* BiScO2S (P4mm): ML-r²SCAN ab-plane effective electron mass 0.4 m0
* Be3MnH7 (P63/mmc, #194): ML-r²SCAN ab-plane effective electron mass 1.5 m0
* Sr2CaSbN (P4/mmm, #123): ML-r2SCAN+rVV10 ab-plane effective electron mass 0.24 m0
* PdSiF6 (R-3, #148): ML-r²SCAN ab-plane effective electron mass 26 m0
* NiRhTeO6 (P42nm, #102): ML-r2SCAN+U ab-plane effective electron mass 6 m0
* MgBeZn2Te4 (I-42m, #121): ML-r2SCAN+rVV10 ab-plane effective electron mass 0.28 m0
* ZnCO3 (R-3c): ML-r2SCAN+U ab-plane effective electron mass 0.6 m0
* Cs3K3O4Te2 (P-62m, #189): ML-r2SCAN+rVV10 ab-plane effective electron mass 1.4 m0
* Ca2AgCuS2F2 (P-4m2, #115): ML-r²SCAN ab-plane effective electron mass 0.4 m0
* KCaYF6 (P-31c, #163): ML-r2SCAN+rVV10 ab-plane effective electron mass 0.6 m0
* Ca2Zr2TaAs3O16 (I-4m2, #119): ML-r²SCAN ab-plane effective electron mass 1.0 m0
* Fr3Zr2Ge12I3O22 (P6/mmm): ML-r2SCAN+rVV10 ab-plane effective electron mass 0.8 m0
* RaLa2PtO5 (P4/mbm, #127): ML-r²SCAN ab-plane effective electron mass 0.9 m0
* Na2CaThF8 (I-4m2, #119): ML-r²SCAN ab-plane effective electron mass 11 m0
* C3H9B3Cl9As3Ca3 (R3c, #161): ML-r2SCAN+rVV10 ab-plane effective electron mass 1.6 m0
* Fr3CdHgPbCl9 (I41/amd, #141): ML-r2SCAN+rVV10 ab-plane effective electron mass 0.5 m0